Formula & Space group & Case & Method & Remark & E(+/0) - E_VBM [eV] \\
\hline
Co₅Ta₄As₅ & I-4 & Te-on-As substitution & ML-r2SCAN with HSE06 band edges & further charges may be stable & 1.9 \\
Li₇AsN₄ & P-43m & Co-on-Li substitution & ML-r2SCAN with HSE06 band edges & further charges may be stable & 2.4 \\
Sb₂O₅ & Cc & F-on-O substitution & ML-DD-RSH-CAM & further charges may be stable & 3.9 \\
ordered Mg₀.₅Zn₀.₅Se & I-42d & P-on-Zn substitution & ML-HSE06 & further charges may be stable & 1.9 \\
ordered HgGeAs₀.₅P₁.₅ & C2 & H at an interstitial site & ML-HSE06 & further charges may be stable & 0.5 \\
In₃TlTe₄ & I422 & Sn-on-Tl substitution & ML-HSE06 & further charges may be stable & 0.7 \\
Ba2TiS4 & Pnma & Hf on Ti's site & ML-DD-RSH-CAM & further charges may be stable & 0.5 \\
SiO2 & P3121 & P on Si's site & ML-PBE0 & further charges may be stable & 6.9 \\
HfSr₂O₄ & I4/mmm & vacant O site & ML-DD-RSH-CAM & further charges may be stable & 5.1 \\
VInO₄-III & - & vacant O site & ML-DD-RSH-CAM & further charges may be stable & 4.1 \\
H₉IrC₈SN & P-1 & vacant N site & ML-r2SCAN with HSE06 band edges & further charges may be stable & 0.2 \\
Cd2GeSiAs4 & I-4 & Tm on Cd's site & ML-r2SCAN+rVV10 with HSE06 band edges & further charges may be stable; 4f levels left out & 1.0 \\
Mo₂SnO₈ & P2₁/c & vacant O site & ML-HSE06 & further charges may be stable & 3.4 \\
AlSiP₃ & Pnma & O-on-P substitution & ML-HSE06 & further charges may be stable & 0.8 \\
ErPO4 & I41/amd & Hf on Er's site & ML-HSE06 & further charges may be stable; 4f levels left out & 6.1 \\
SnZn₂CaO₅ & P1 & vacant O site & ML-HSE06 & further charges may be stable & 2.5 \\